compound, space group, functional, electron effective mass [m₀]
SrLa5Cr5MnO18, "P3, trigonal", ML-r2SCAN+U, 4.6
C18H14N8, "P-1, triclinic", ML-r2SCAN+rVV10, 5.5